Predictions of a model fitted to DFT for possibly hypothetical materials (not first-principles results).

ML-r²SCAN predicts that Ta alloyed with Pd (T = 850 K) has a free energy of grain boundary segregation of -0.51 eV.
an ML model of a dielectric-dependent hybrid+SOC predicts that the Ba0.5Sr0.5TiO3/YGaO3 interface on a (001) LaAl0.25Sc0.75O3 substrate (remark: this method failed a lab check) has a conduction band offset Ec(second layer) − Ec(first layer) of 1.96 eV.
ML-r2SCAN, from the Fermi surface predicts that Mg30MnCu (P-3m1) has an average Drude plasma frequency of 4.82 eV.
ML-r2SCAN+rVV10 predicts that the (100) surface of BiIn2O4 (P4/nnc) (from the bulk band edges) has an ionization potential of 5.55 eV.
ML-HSE06+SOC gives the CdS0.75Te0.25/MgS interface on a (001) InP substrate (remark: this method failed a lab check) a valence band offset Ev(first layer) − Ev(second layer) of 1.52 eV.
ML-r²SCAN gives In12Ga11Si2P23 (P3m1) an E_f of -0.38 eV/atom.
ML-r2SCAN+U predicts that BiCrGeO5 (Pbam) has a CBM effective mass of 0.80 m0.
ML-HSE gives MgZn3S4 (R3c) a predicted band gap of 3.53 eV.
ML-r²SCAN predicts that the (001) surface of Zr2MoRu (P4/mmm) has a surface energy per unit area of 2.19 J/m2.
ML-HSE gives interstitial Cs in Cs2Rb2SiGeF12 (Fm-3m) (remark: further charges may be stable) an ε(+/0) − Ev of 7.51 eV.
ML-r²SCAN predicts that the (11-21) surface of Pd2W3Si (P63/mmc) has a surface energy per unit area of 2.41 J/m2.
ML-r2SCAN+rVV10 with HSE06 band edges gives the V_Al defect in LaAl3Sb4 (P-43m) (remark: further charges may be stable) an ε(0/-) − Ev of 0.24 eV.
ML-r²SCAN predicts that CdAl2S4 (I-4) (at 300 K) has a lattice contribution to thermal conductivity in the isotopically pure limit of 7.1 W/m·K.
ML-r²SCAN predicts that KAl2TeRuO9 (C2/c) has a high-frequency relative permittivity of 4.27.
ML-r2SCAN+rVV10 predicts that rock-salt LaBi(100) on a tetragonal CuAlS2(101) substrate (remark: this method failed a lab check) has a work of separation (WoS) of 0.71 J/m2.
ML-r2SCAN+rVV10 predicts that the (10-1) surface of CuTe2Br6 (P-1) has a surface energy per unit area of 0.17 J/m2.
ML-r2SCAN+rVV10 with HSE06 band edges predicts that a film of perovskite NdScO3(100) on trigonal ZrS2(0001) (remark: 4f levels left out) has a valence band offset Ev(film) − Ev(substrate) of -0.40 eV.
ML-r2SCAN+rVV10 with HSE06 band edges predicts that 1L-phosphorene contacted by Os(10-10) (remark: this method failed a lab check) has a Schottky barrier height for electrons of 0.59 eV.
ML-r2SCAN+rVV10 with HSE06 band edges predicts that a film of orthorhombic AgCuS(010) on rhombohedral RbHoS2(0001) (remark: 4f levels left out) has a valence band offset Ev(film) − Ev(substrate) of -0.76 eV.
ML-r2SCAN+U gives the (100) surface of LiMnF3 (Pm-3m) (from the bulk band edges) an ionization potential of 5.59 eV.
ML-DD-RSH-CAM gives interstitial In in In6TeO12 (R-3) (remark: further charges may be stable) an ε(+/0) − Ev of 4.02 eV.
ML-r²SCAN gives a-As18Te35Se47 (remark: a learned potential made the glass) a zero-frequency dielectric constant of 19.9.
ML-r2SCAN+rVV10 gives a-(Ta2O5)0.596(Al2O3)0.158(ZnO)0.193(HfO2)0.053 (remark: a learned potential made the glass) a Young's modulus of elasticity of 98 GPa.
ML-r²SCAN gives EuAuSb (P6_3/mmc) a modulus of rigidity of 30.5 GPa.